Surrogate-model predictions (not calculations).

Compound & Space group & Functional & Estimated energy band gap [eV] \\
\hline
Pd4TiSc & Cmcm, No. 63 & ML-r²SCAN & 0.00 \\